Machine-learning estimates, not calculations

full-Heusler Co₂MnGe(110)/cubic Mg₂Si(110) interface by ML-r2SCAN+rVV10 (remark: this method failed a lab check: work of separation) -> work of separation 2.4 J/m²
cubic VH₂(111)/rhombohedral LaAlO₃(0001) interface by ML-r2SCAN+rVV10 (remark: this method failed a lab check: work of separation) -> work of separation 0.81 J/m²
Mg(0001) in contact with Ta₂B(101) by ML-r2SCAN+rVV10 (remark: this method has passed no lab check, and failed one on pairs that react) -> work of separation 2.56 J/m²
L12-ordered CuAu₃(100)/orthorhombic ZrPtGe(101) interface by ML-r2SCAN+rVV10 -> work of separation 3.02 J/m²
L12 TmIn₃(111)/tetragonal Zr₃Te(101) interface by ML-r2SCAN+rVV10 -> work of separation 2.12 J/m²
hexagonal Ta₂AlC(0001)/orthorhombic Ru₅Si₃(110) interface by ML-r2SCAN+rVV10 -> work of separation 5.57 J/m²
hexagonal MoP(0001)/hexagonal YCu₅(101̄0) interface by ML-r2SCAN+rVV10 -> work of separation 3.48 J/m²
cubic YIr₂(110)/cubic MgSe(100) interface by ML-r2SCAN+rVV10 (remark: this method failed a lab check: work of separation) -> work of separation 1.79 J/m²
face-centered cubic Rh(100)/cubic K₂Se(111) interface by ML-r2SCAN+rVV10 (remark: this method failed a lab check: work of separation) -> work of separation 1.04 J/m²
I4/mcm AgAuF4(100) on Fm-3m RbF(100) by ML-r2SCAN+rVV10 -> work of separation 0.5 J/m²
rhombohedral NaNO₃(112̄0)/orthorhombic Ba₃P₄(010) interface by ML-r2SCAN+rVV10 -> work of separation 0.77 J/m²
Fd-3m ZnGa2O4(100) on P4/nmm BiOF(001) by ML-r2SCAN+rVV10 -> work of separation 1.1 J/m²
V(110) in contact with OsB₂(210) by ML-r2SCAN+rVV10 (remark: this method has passed no lab check, and failed one on pairs that react) -> work of separation 5.22 J/m²
trigonal Ti₃O(0001)/rhombohedral BaSnF₆(112̄0) interface by ML-r2SCAN+rVV10 (remark: this method failed a lab check: work of separation) -> work of separation 3.74 J/m²
tetragonal CoPt(101)/rhombohedral La₂GeI₂(0001) interface by ML-r2SCAN+rVV10 (remark: this method failed a lab check: work of separation) -> work of separation 0.39 J/m²
orthorhombic Ag₃Sn(001)/orthorhombic perovskite NdRhO₃(011) interface by ML-r2SCAN+rVV10 (remark: this method failed a lab check: work of separation) -> work of separation 1.83 J/m²